cubic TiNiSn(110) grown on rhombohedral KLaS2(10-14), fit 3
functional: ML-r2SCAN+rVV10
remark: this method failed a lab check
work of interfacial separation: 1.1 J m-2

C20H18F8Cl2N4O2 [#2]
functional: ML-r2SCAN+rVV10
enthalpy of formation: -0.5 eV/atom

a-Ti0.49Al0.28La0.23O1.745
functional: ML-r2SCAN
remark: a learned potential made the glass
predicted E_g including tail states: 3.3 eV

yttrium fluoride [#176], Ca-for-Y substitution
functional: ML-r2SCAN with HSE06 band edges
remark: further charges may be stable
acceptor level (1-/0) above E_v: 2.6 eV

Pr2TaIn2Ga2Ru [#47]
functional: ML-r2SCAN
intraband plasma frequency: 3.1 eV

PdCuGa2 [#67], (100) face
functional: ML-r2SCAN+rVV10
workfunction: 4.6 eV

BaTiO3–K0.5Ag0.5Ta0.5Nb0.5O3 heterointerface grown on SrTiO3(001)
functional: an ML model of a dielectric-dependent hybrid + SOC
remark: this method failed a lab check
conduction band offset E_c(K0.5Ag0.5Ta0.5Nb0.5O3) − E_c(BaTiO3): -0.2 eV

SrCaSe2 [#129], Pr-for-Ca substitution
functional: ML-DD-RSH-CAM
remark: further charges may be stable; 4f levels left out
donor level (0/1+) above E_v: 3.4 eV

a-Zn0.65Ge0.17Zr0.13Sn0.05O1.35
functional: ML-r2SCAN+rVV10
remark: a learned potential made the glass
Young's modulus: 97 GPa

Ba2SrMgNb2O9 [#194], (10-14) face
functional: ML-r2SCAN
valence band maximum below the vacuum level: 5.5 eV

Cs2NaSmCl6 [#225]
functional: ML-r2SCAN+rVV10
remark: 4f levels left out
predicted bandgap: 5.6 eV

interface between Co(0001) and lithium niobate-structured LiNbO3(11−20)
functional: ML-r2SCAN+rVV10
remark: this method failed a lab check
work of separation (WoS): 1.3 J m-2